ML estimates for real and hypothetical materials (not first-principles results).

Q: What does ML-HSE06 with spin–orbit coupling give for the interface of Si0.15625Ge0.71875Sn0.125 with Si1−xGex (x = 0.875), strained to Ge (001) (remark: this method failed a lab check)?
A: The VBO (first layer relative to the second layer) is 0.20 eV.

Q: What does ML-r2SCAN+rVV10 give for a film of cubic CoAl2O4(100) on tetragonal Y2Ge2O7(001) (remark: this method failed a lab check)?
A: The work of separation per unit area is 2.43 J/m².

Task: estimate the ML-r2SCAN result for crystalline Ti3NbZn4 on amorphous HfO2 (remark: a learned potential made the glass; this method failed a lab check).
Answer: eWF 3.74 eV

Task: estimate the ML-r2SCAN result for non-crystalline Zr–La–Al–O–N (28 at.% Zr, 9.5 at.% La, 2 at.% Al, 35.8 at.% O and 24.9 at.% N) (remark: a learned potential made the glass).
Answer: ε(0) 27.1

Q: What does ML-r2SCAN+rVV10 with HSE06 band edges give for Fm-3m BaSe(100) on Cc Cu2SiS3(010)?
A: The VBO (film relative to the substrate) is -0.26 eV.

Task: estimate the ML-r2SCAN result for EuSbO2Br [Cmcm, no. 63].
Answer: low-frequency dielectric constant 13.4

Q: What does ML-HSE06 give for Cr on Cu's site in YCuOSe [P4/nmm] (remark: further charges may be stable)?
A: The E(+1/0) - E_VBM is 0.91 eV.

Task: estimate the ML-r2SCAN result for Y16Sc10Al21Co4 [Ima2, no. 46].
Answer: free-carrier plasma frequency 1.43 eV

Task: estimate the ML model of the study of a defect (r2SCAN+rVV10, against HSE06's band edges) result for substitutional Se on the S site in SrMnS2 [Cmcm, no. 63] (remark: further charges may be stable).
Answer: E_f(defect) at E_F = (E_V + E_C)/2 for the most favorable chemical potentials 0.23 eV

Q: What does ML-r2SCAN give for amorphous SiO2/HfO2 with a mixed-oxide dipole layer (75% Th, 25% Te) (remark: a learned potential made the glass; this method failed a lab check; the HfO2 is largely crystalline)?
A: The V_t shift is -0.497 V.

Task: estimate the ML-r2SCAN result for Ga6Ir24PdRh [Fmm2, no. 42].
Answer: free-carrier plasma frequency 3.44 eV

Task: estimate the ML-HSE06 result for Na2CaThSe4 [P2/m, no. 10].
Answer: estimated energy gap 2.74 eV

Task: estimate the ML-r2SCAN and r2SCAN+rVV10 result for SbS2 [P-1].
Answer: low-frequency dielectric constant 52.1

Task: estimate the ML-PBEsol result for CaNb2CN2 [R-3m].
Answer: E_f -1.11 eV per atom

Q: What does ML-r2SCAN give for Si3N4 [P63/m]?
A: The low-frequency dielectric constant is 7.7.

Task: estimate the ML-r2SCAN result for La3AuO6 [C2/m, no. 12].
Answer: G 46.5 GPa

Task: estimate the ML-r2SCAN+rVV10 result for Ti8Ge4N3 [Pmma, no. 51].
Answer: G 100 GPa

Q: What does ML-r2SCAN with HSE06 band edges give for a vacancy on the O sublattice in Ba7Zr(BO3)6 [R-3, no. 148] (remark: further charges may be stable)?
A: The E(0/-1) - E_VBM is 5.24 eV.

Q: What does ML-HSE06 give for substitutional F on the S site in Hf2TiS6 [C2/m, no. 12] (remark: further charges may be stable)?
A: The E(+1/0) - E_VBM is 1.01 eV.

Task: estimate the ML-BEEF-vdW, on RPBE's structures result for the (001) facet of Co4MnRu [Pmmn, no. 59].
Answer: energy of adsorption E_ad of hydrogen at the BEEF-vdW level -0.48 eV

Task: estimate the ML-r2SCAN result for the (02-1) facet of C6H8O4 [P-1, no. 2].
Answer: valence band maximum below the vacuum level 6.16 eV

Task: estimate the ML-r2SCAN+rVV10 result for non-crystalline Al–Si–O–N (27.8 at.% Al, 14.3 at.% Si, 33 at.% O and 24.9 at.% N) (remark: a learned potential made the glass).
Answer: energy of formation from the elements -2.26 eV per atom

Task: estimate the ML-r2SCAN+rVV10 result for amorphous C80Ba20 oxide (remark: a learned potential made the glass).
Answer: energy of formation from the elements -2.44 eV per atom

Q: What does ML-r2SCAN give for Pd13S2 [P-1, no. 2]?
A: The free-carrier plasma frequency is 2.72 eV.

Task: estimate the ML-r2SCAN+rVV10 with HSE06 band edges result for R-3c IrF3(01-12) on F-43m AlSb(100).
Answer: VBO (film relative to the substrate) -0.68 eV

Q: What does ML-HSE06 give for BaMgInSbO6 [P2_1, no. 4]?
A: The E_f is -2.10 eV per atom.

Task: estimate the ML-r2SCAN result for a pair of Al_Sc and Sc_Al antisite defects in Sc3AlC [Pm-3m, no. 221] (charge: 0).
Answer: site-exchange energy for two neighboring atoms 4.53 eV

Task: estimate the ML-r2SCAN result for the (100) facet of ZrTa2Fe [P4/mmm, no. 123].
Answer: E_vac − E_F 3.72 eV

Task: estimate the ML-HSE06 result for PrFe2Ga2C [P4/mmm] (remark: 4f levels left out).
Answer: estimated energy gap 0.00 eV

Task: estimate the ML-r2SCAN result for CuZn deposited on ZnTe(001).
Answer: interfacial energy γ 1.01 J/m²

Q: What does ML-r2SCAN+rVV10 give for monolayer GeS on NbC(100)?
A: The energy per unit area to separate the interface into unrelaxed slabs is 0.83 J/m².

Task: estimate the ML-r2SCAN result for the (201) surface of Ti3Ir2Zn2 [Cmmm].
Answer: surface energy 1.88 J/m²